amorphous La65Hf29Pb6 oxide by ML-r2SCAN+rVV10 (remark: a learned potential made the glass) → mass per unit volume 7.26 g cm⁻³
orthorhombic NbB(010) contact on cubic MgO(100), coincidence cell 2 by ML-r2SCAN+rVV10 with HSE06 band edges (remark: this method failed a lab check) → Schottky barrier Φn 2.13 eV
BaSbTe3 in P212121, interstitial Li by an ML model of the study of a defect (r2SCAN+rVV10, against HSE06's band edges) (remark: further charges may be stable) → defect formation energy (DFE) with EF at the center of the band gap, under defect-favoring growth conditions 0.56 eV
AgAu₆In in P4/mmm, no. 123 by ML-r2SCAN → shear modulus μ 17.5 GPa
amorphous Si61Y28Sr11 oxynitride with 29% N by ML-r2SCAN (remark: a learned potential made the glass) → energy of formation -2.64 eV/atom
ZrRh₅Pb₄ in P4/mmm, no. 123 by ML-r2SCAN → Drude plasma energy ħΩ_p 3.58 eV
melt-quenched amorphous Ge₁₉Si₉S₇₂ by ML-r2SCAN+D3 (remark: a learned potential made the glass) → energy of formation -0.32 eV/atom
Sr₇Zn₈BeTe₈Se₈ in P1, no. 1 by ML-HSEsol → ΔEf -1.27 eV/atom
Sc₅Hf₃N₈ in R3̄m, no. 166 by ML-r2SCAN, quasi-harmonic to first order → direction-averaged linear expansion coefficient αL(300 K) computed with the r2SCAN functional 6.7 10⁻⁶/K
Ac2NpO6 in P21 by ML-r2SCAN → static εr 17.9
cervantite (SbO₂) by ML-r2SCAN+rVV10 → K0 107 GPa
melt-quenched amorphous 60.5SiO₂-18.4MgO-8.1Sc₂O₃-13TiO₂ (mol%) by ML-HSE06 (remark: a learned potential made the glass) → estimated electronic gap counting tail states 4.67 eV
HfZn₂Se₄ in C2/m, no. 12, (101̄) facet, from the bulk band edges by ML-r2SCAN → VBM depth below vacuum 5.67 eV
Rb3CoO3 in C2/m by ML-r2SCAN+U → electron band mass 12.0 m0
BaCa2SrZn4 in R-3m by ML-r2SCAN → Drude plasma energy ħΩ_p 4.06 eV
Ba₁₄Ca₂ZrSi₇O₃₂ in P6₃, no. 173 by an ML model of an optimally tuned hybrid with spin-orbit coupling → estimated Eg 6.93 eV